Surrogate-model predictions

Q: What does ML-estimated r²SCAN+rVV10 give for a cubic TaC (100)/tetragonal Sr3Ti2O7 (001) stack (remark: this method failed a lab check: work of separation)?
A: The W_sep is 0.99 J m-2.

Q: What does ML-estimated r²SCAN+rVV10 give for an orthorhombic Al4CO4 (010)/3R-CuCrO2 (1-102) stack?
A: The W_sep is 1.25 J m-2.

Q: What does ML-estimated r²SCAN+rVV10 give for I4/mcm TiSb2(101) on P4/mmm MnIr(112)?
A: The W_sep is 2.92 J m-2.

Q: What does ML-estimated r²SCAN+rVV10 give for a monoclinic Pt3Si (110)/trigonal SrMg2Bi2 (10-11) stack (remark: this method failed a lab check: work of separation)?
A: The W_sep is 1.62 J m-2.

Q: What does ML-estimated r²SCAN+rVV10 give for an orthorhombic Nb2C (100)/rhombohedral AlF3 (01-12) stack (remark: this method failed a lab check: work of separation)?
A: The W_sep is 1.1 J m-2.

Q: What does ML-estimated r²SCAN+rVV10 give for R-3m GeSb2Te4(0001) on F-43m ZnS(111)B?
A: The W_sep is 0.37 J m-2.

Task: estimate the ML-estimated r²SCAN+rVV10 result for a cubic GaN (111)B/orthorhombic PtF4 (100) stack.
Answer: W_sep 1.87 J m-2

Task: estimate the ML-estimated r²SCAN+rVV10 result for Cmcm ZrSi2(001) on Fd-3m LaMg2(110).
Answer: W_sep 2.23 J m-2